Machine-learning estimates, not calculations

crystal & method & remark & W$_{sep}$ [J m-2] \\
\hline
Cmcm Nb2B3(111) on Fm-3m Au(110) & estimated r2SCAN+rVV10 & - & 2.99 \\
C2/m CoGe(100) on I4/mmm WSi2(001) & estimated r2SCAN+rVV10 & - & 3.12 \\
rhombohedral Bi (0001) on top of hexagonal WC (10-11) & estimated r2SCAN+rVV10 & - & 1.63 \\
cubic Cu$_{3}$Au (111) on top of cubic ScNiBi (100) & estimated r2SCAN+rVV10 & this method failed a lab check: work of separation & 2.11 \\